## LiZn3Ga in #11
ML-r²SCAN results
cohesive energy: 1.89 eV per atom

## Sr2KReS4 in #82
ML-r²SCAN results
cohesive energy: 4.39 eV per atom